Estimated by a model fitted to DFT

With ML-HSE, we obtain for a defect pair of a B substitutional on Si and a F substitutional on C in 4H-CSi a binding energy (positive if they attract) (B_Si(-1) + F_C(+3) → B_Si–F_C(+2)) of 3.14 eV.
Calculations on a defect pair of a Cu substitutional on Hf and a S substitutional on O in monoclinic HfO2 (P2_1/c) with surrogate HSE yield a binding energy (positive if they attract) (between neutral defects) of 4.15 eV.
With estimated HSE, we obtain for a defect pair of an Al substitutional on Zr and a Ta substitutional on Zr in m-O2Zr a binding energy (positive if they attract) (Al_Zr(-1) + Ta_Zr(+1) → Al_Zr–Ta_Zr(0)) of 0.34 eV.
With ML-HSE, we obtain for a defect pair of a Ba substitutional on Al and a native N interstitial in wurtzite AlN (P6_3mc) a binding energy (positive if they attract) (Ba_Al(0) + N_i(+1) → Ba_Al–N_i(+1)) of 1.33 eV.
Calculations on a defect pair of a Ge substitutional on Hf and a Sr substitutional on Hf in monoclinic HfO4Zr (Pc) (ordered alloy) with ML-predicted HSE yield a binding energy (positive if they attract) (between neutral defects) of 1.09 eV.
Calculations on a defect pair of a Cl substitutional on O and an Y substitutional on Zn in wurtzite OZn with ML-estimated HSE yield a binding energy (positive if they attract) (between neutral defects) of -0.66 eV.
With ML-estimated HSE, we obtain for a defect pair of a Cl interstitial and a Cl interstitial in cubic diamond (C) a binding energy (positive if they attract) (Fermi level at the valence band's top) of 0.32 eV.
Calculations on a defect pair of a Sn substitutional on Ga and an Y substitutional on Ga in monoclinic Ga2O3 with surrogate HSE yield a binding energy (positive if they attract) (between neutral defects) of -0.03 eV.
With ML-HSE, we obtain for a defect pair of a Hf substitutional on Ga and a Si substitutional on In in CuAu-I ordered As2GaIn (ordered alloy) a binding energy (positive if they attract) (Hf_Ga(+1) + Si_In(+1) → Hf_Ga–Si_In(+2)) of -0.23 eV.
With ML-estimated HSE, we obtain for a defect pair of an As substitutional on Si and a B substitutional on Si in quartz (O2Si) (P3_221) a binding energy (positive if they attract) (As_Si(+1) + B_Si(0) → As_Si–B_Si(+1)) of 0.28 eV.
With estimated HSE, we obtain for a defect pair of a Sc substitutional on Be and a Cu interstitial in wurtzite BeO (P6_3mc) a binding energy (positive if they attract) (Sc_Be(+1) + Cu_i(-1) → Sc_Be–Cu_i(0)) of 2.64 eV.
With ML-predicted HSE, we obtain for a defect pair of a Sr substitutional on Y and a Ta substitutional on Y in C-type O3Y2 a binding energy (positive if they attract) (Sr_Y(-1) + Ta_Y(+1) → Sr_Y–Ta_Y(0)) of 0.46 eV.
Calculations on a defect pair of a Lu substitutional on W and a F interstitial in 2H-S2W with ML-estimated HSE yield a binding energy (positive if they attract) (Lu_W(-1) + F_i(-1) → Lu_W–F_i(-2)) of -0.01 eV.
Calculations on a defect pair of an Ag substitutional on Ga and a W substitutional on Ga in hexagonal GaN with ML-predicted HSE yield a binding energy (positive if they attract) (between neutral defects) of 4.34 eV.
Calculations on a defect pair of Mn at a substitutional site and a N interstitial in diamond-cubic Ge with surrogate HSE yield a binding energy (positive if they attract) (Fermi level at mid-gap) of 1.23 eV.
With ML-HSE, we obtain for a defect pair of a Si-site vacancy and a Cr interstitial in zircon (O4SiZr) a binding energy (positive if they attract) (Fermi level at mid-gap) of 5.2 eV.
Calculations on a defect pair of C at a substitutional site and a native Si interstitial in diamond cubic Si (Fd-3m) with estimated HSE yield a binding energy (positive if they attract) (Fermi level at the valence band's top) of 0.77 eV.
With surrogate HSE, we obtain for Zr on La's site next to a vacancy of O in rhombohedral LaAlO3 (R-3c) a binding energy (positive if they attract) (Fermi level at the valence band's top) of 0.18 eV.
With estimated HSE, we obtain for a defect pair of a Sb substitutional on Mg and a Cu interstitial in B1 MgO a binding energy (positive if they attract) (between neutral defects) of 1.69 eV.
With surrogate HSE, we obtain for a defect pair of a S substitutional on O and a H interstitial in corundum (Al2O3) a binding energy (positive if they attract) (S_O(+4) + H_i(+1) → S_O–H_i(+5)) of -0.99 eV.
With ML-estimated HSE, we obtain for a defect pair of a C substitutional on Si and a Nb substitutional on Si in β-N4Si3 (P6_3/m) a binding energy (positive if they attract) (C_Si(+1) + Nb_Si(+1) → C_Si–Nb_Si(+2)) of 0.26 eV.
Calculations on a defect pair of a C substitutional on In and a S substitutional on O in bixbyite In2O3 with estimated HSE yield a binding energy (positive if they attract) (Fermi level at mid-gap) of 1.5 eV.
Calculations on a defect pair of N on the O site and a Cu interstitial in sinoite (N2OSi2) with ML-estimated HSE yield a binding energy (positive if they attract) (N_O(0) + Cu_i(+2) → N_O–Cu_i(+2)) of 0.6 eV.
Calculations on O on As's site next to interstitial Ni in zinc-blende GaAs (F-43m) with ML-estimated HSE yield a binding energy (positive if they attract) (between neutral defects) of 0.57 eV.
With estimated HSE, we obtain for a defect pair of a Sc substitutional on Mo and a Ta substitutional on Mo in molybdenite (MoS2) (P6_3/mmc) a binding energy (positive if they attract) (Sc_Mo(-1) + Ta_Mo(-1) + h⁺ → Sc_Mo–Ta_Mo(-1)) of -0.11 eV.
With ML-predicted HSE, we obtain for a defect pair of an Ag substitutional on Sr and a W substitutional on Ti in tetragonal O3SrTi a binding energy (positive if they attract) (Ag_Sr(-1) + W_Ti(+2) → Ag_Sr–W_Ti(+1)) of 0.21 eV.
With ML-HSE, we obtain for Ge on Sn's site next to In on Sn's site in rutile SnO2 (P42/mnm) a binding energy (positive if they attract) (between neutral defects) of 0.4 eV.
Calculations on a defect pair of an O substitutional on Te and a P substitutional on Te in zincblende TeZn with ML-HSE yield a binding energy (positive if they attract) (O_Te(0) + P_Te(-1) → O_Te–P_Te(-1)) of 0.09 eV.